| Formula | Theory | Interface energy per unit area [J/m²] |
|---|---|---|
| calcium disilicide/aluminum nitride (0001) metal-semiconductor junction | ML-r2SCAN meta-GGA | 1.39 |
| Nb2Se3 on 4H-SiC(0001) | ML-r2SCAN meta-GGA | 2.09 |
| ScPd₃/F-terminated diamond(111) metal-semiconductor junction | ML-r2SCAN meta-GGA | -4.25 |
| Ti2AlN on N-terminated diamond(001) | ML-r2SCAN meta-GGA | -0.35 |
| zirconium monosilicide/O-terminated diamond(100) metal-semiconductor junction | ML-r2SCAN meta-GGA | -4.01 |
| Pt3In on InGaP2(110) | ML-r2SCAN meta-GGA | 0.01 |
| diplatinum silicide/c-BN(110) metal-semiconductor junction | ML-r2SCAN meta-GGA | 3.73 |
| YZn on CdSe(0001) | ML-r2SCAN meta-GGA | -1.75 |
| Ti2Pd on ZnS(110) | ML-r2SCAN meta-GGA | -0.03 |
| yttrium/zinc oxide (0001) metal-semiconductor junction | ML-r2SCAN meta-GGA | -7.10 |
| ZrPt3 on Ga2AsSb(001) | ML-r2SCAN meta-GGA | 0.77 |
| ruthenium aluminide/6H-SiC(0001̄) metal-semiconductor junction | ML-r2SCAN meta-GGA | 2.00 |
| lanthanum/indium arsenide (110) metal-semiconductor junction | ML-r2SCAN meta-GGA | -3.90 |
| AuCu/InAlP₂(001) metal-semiconductor junction | ML-r2SCAN meta-GGA | 0.66 |
| Os on AlN(0001) | ML-r2SCAN meta-GGA | 3.50 |
| palladium monogermanide/germanium(100) metal-semiconductor junction | ML-r2SCAN meta-GGA | 0.94 |
| Y5Ge3 on GaAs(110) | ML-r2SCAN meta-GGA | -0.86 |
| yttrium monoselenide/zinc sulfide (001) metal-semiconductor junction | ML-r2SCAN meta-GGA | -1.08 |
| ZrNi₂Ga/boron arsenide (001) metal-semiconductor junction | ML-r2SCAN meta-GGA | 0.49 |
| Ni₅Ga₃/InAlP₂(110) metal-semiconductor junction | ML-r2SCAN meta-GGA | 0.88 |
| ZrZn/InGaAs₂(110) metal-semiconductor junction | ML-r2SCAN meta-GGA | -0.16 |
| Pd3P on Ge(111) | ML-r2SCAN meta-GGA | 0.19 |
| TiRe/gallium arsenide (100) metal-semiconductor junction | ML-r2SCAN meta-GGA | 0.50 |
| MoNi3 on GaSb(001) | ML-r2SCAN meta-GGA | 0.68 |
| RhTe2 on GaN(0001) | ML-r2SCAN meta-GGA | 1.40 |
| MgCu2 on Si(111), with segregated S | ML-r2SCAN meta-GGA | 0.19 |
| YIr2 on CdTe(110) | ML-r2SCAN meta-GGA | 0.46 |
| dihafnium silicide/indium phosphide (100) metal-semiconductor junction | ML-r2SCAN meta-GGA | 0.16 |
| scandium phosphide/InGaAs₂(001) metal-semiconductor junction | ML-r2SCAN meta-GGA | 0.60 |
| ScNi₂Ga/aluminum phosphide (110) metal-semiconductor junction | ML-r2SCAN meta-GGA | 0.14 |
| AgZn on AlN(000-1) | ML-r2SCAN meta-GGA | 1.70 |
| Sn₄As₃/indium phosphide (100) metal-semiconductor junction | ML-r2SCAN meta-GGA | 0.50 |